Estimates from a network trained on simulations for real and hypothetical materials (not calculations)

Q: What does ML-DFT-r2SCAN give for LaZrAlSiO7 in No. 144?
A: The hole mass is 4.9 m_e.

Q: What does ML-DFT-r2SCAN give for Rb2Sn(IO3)6 in No. 148?
A: The hole mass is 7.4 m_e.

Q: What does ML-r2SCAN+rVV10 give for K5EuTaAgP19 in No. 14?
A: The hole mass is 13.7 m_e.

Task: estimate the ML-r2SCAN+rVV10 result for RbH7C8Cl4O5 in No. 4.
Answer: hole mass 10.5 m_e

Task: estimate the ML-r2SCAN+U result for MnInF7 in P21.
Answer: hole mass 14.1 m_e

Q: What does ML-r2SCAN+U+rVV10 give for Fr6PuMn5TlBr20 in No. 36?
A: The hole mass is 7.1 m_e.

Task: estimate the ML-r2SCAN+rVV10 result for CsK3Cu2As2 in Pm.
Answer: hole mass 2.75 m_e

Task: estimate the ML-DFT-r2SCAN result for Rb3(B12H12)Br in No. 166.
Answer: hole mass 3.3 m_e

Q: What does ML-r2SCAN+rVV10 give for Rb3Bi3SnS8 in No. 216?
A: The hole mass is 1.13 m_e.

Task: estimate the ML-r2SCAN+rVV10, averaged at 300 K result for Ba2TeO5 in No. 62.
Answer: mean hole mass 4.4 mₑ

Task: estimate the ML-r2SCAN+U result for PdRb2V3F12 in R-3m.
Answer: hole mass 5.3 m_e

Task: estimate the ML-DFT-r2SCAN result for ZnTa3O7N in No. 8.
Answer: hole mass 3.7 m_e